# Estimates from a network trained on simulations

| crystal | theory | remark | Young's modulus [GPa] |
|---|---|---|---|
| non-crystalline SnGeS (atomic ratio Sn:Ge:S = 28:32:40) | ML-r2SCAN+rVV10 | a learned potential made the glass | 38.2 |
| non-crystalline B–Ba–Al–O–N (17.3 at.% B, 16 at.% Ba, 11.1 at.% Al, 49.5 at.% O and 6.1 at.% N) | ML-r2SCAN+rVV10 | a learned potential made the glass | 49.3 |
| non-crystalline Hf20.3La14.8Mg1.1O63.8 | ML-r2SCAN+rVV10 | a learned potential made the glass | 110 |
| amorphous B75Si17Al8 oxynitride with 50% N | ML-r2SCAN+rVV10 | a learned potential made the glass | 93 |
| non-crystalline Si–B–O–N (23.4 at.% Si, 16.9 at.% B, 34.6 at.% O and 25.1 at.% N) | ML-r2SCAN+rVV10 | a learned potential made the glass | 101 |
| non-crystalline La31Y4.3Hf3.9O60.8 | ML-r2SCAN+rVV10 | a learned potential made the glass | 85 |
| non-crystalline ZrAsTe (atomic ratio Zr:As:Te = 28:48:24) | ML-r2SCAN+rVV10 | a learned potential made the glass | 44.4 |
| a-NbHfB (atomic ratio Nb:Hf:B = 66:22:12) | ML-DFT-r2SCAN | a learned potential made the glass; the modulus is about 15% above a fully relaxed glass's | 110 |
| non-crystalline Hf–Zr–Al–O–N (26.7 at.% Hf, 6.8 at.% Zr, 2.1 at.% Al, 52.8 at.% O and 11.6 at.% N) | ML-r2SCAN+rVV10 | a learned potential made the glass | 156 |
| non-crystalline Ti9.9W10.3Na8.5Zr5.5O65.8 | ML-r2SCAN+rVV10 | a learned potential made the glass | 60 |
| non-crystalline Ga26.4In12B1.6O60 | ML-r2SCAN+rVV10 | a learned potential made the glass | 112 |
| non-crystalline AlAsTe (atomic ratio Al:As:Te = 7:15:78) | ML-r2SCAN+rVV10 | a learned potential made the glass | 19.8 |
| amorphous Ta26In5Se69 | ML-r2SCAN+rVV10 | a learned potential made the glass | 34.5 |
| amorphous Ta79Zn21 oxide | ML-r2SCAN+rVV10 | a learned potential made the glass | 93 |
| non-crystalline SbTeSe (atomic ratio Sb:Te:Se = 6:83:11) | ML-r2SCAN+rVV10 | a learned potential made the glass | 19.0 |
| amorphous Ta93Ag7 oxide | ML-r2SCAN+rVV10 | a learned potential made the glass | 91 |